# Surrogate-model predictions for materials that may not exist (not calculations)

O₇Ra₂V₂ (P-1) | ML-HSE (remark: without LO-TO splitting) | top zone-centre optical mode 954 1/cm
IrO₁₂Rb₃Si₃Ta (Cc) | ML-HSE (remark: without LO-TO splitting) | top zone-centre optical mode 1141 1/cm